According to ML-r²SCAN with HSE06 band edges, interstitial H in PtP2 (space group Pa-3) (in the growth that favours it most) (remark: further charges may be stable) has a defect formation energy E^f for a mid-gap Fermi level of 2.30 eV.

According to ML-r²SCAN+rVV10 with HSE06 band edges, interstitial Cl (Cl_i) in InTaCl6 (space group R-3m) (in the growth that favours it most) (remark: further charges may be stable) has a defect formation energy E^f for a mid-gap Fermi level of 1.13 eV.

According to ML-r²SCAN with HSE06 band edges, a Ca vacancy (V_Ca) in LiCa4GaAs4 (space group Cm) (in the growth that favours it most) (remark: further charges may be stable) has a defect formation energy E^f for a mid-gap Fermi level of 1.43 eV.

According to ML-r²SCAN with HSE06 band edges, Ir incorporated on the Al sublattice (Ir_Al) in AgCd2AlS4 (space group I-42m) (in the growth that favours it most) (remark: further charges may be stable) has a defect formation energy E^f for a mid-gap Fermi level of 2.17 eV.

At the ML-r²SCAN with HSE06 band edges level, N incorporated on the O sublattice (N_O) in Zn4BaO5 (space group I-4m2) (in the growth that favours it most) (remark: further charges may be stable) shows a defect formation energy E^f for a mid-gap Fermi level of 2.34 eV.

According to ML-r²SCAN with HSE06 band edges, N incorporated on the O sublattice (N_O) in Li2Cr2O7 (space group P-1) (in the growth that favours it most) (remark: further charges may be stable) has a defect formation energy E^f for a mid-gap Fermi level of 4.20 eV.

According to an ML model of the study of a defect (r²SCAN, against HSE06's band edges), Cr incorporated on the Al sublattice (Cr_Al) in GaAl4P5 (space group Cmc21) (remark: further charges may be stable) has an E_f(defect) at EF = (EV + EC)/2 for the most favorable chemical potentials of 1.58 eV.

According to ML-r²SCAN with HSE06 band edges, Ti on In's site in AgMg2InS4 (space group I-42m) (in the growth that favours it most) (remark: further charges may be stable) has a defect formation energy E^f for a mid-gap Fermi level of 0.82 eV.